Within ML-r²SCAN, FeLi2O2 (Immm) is found to have a ZPE of 70.7 meV atom⁻¹.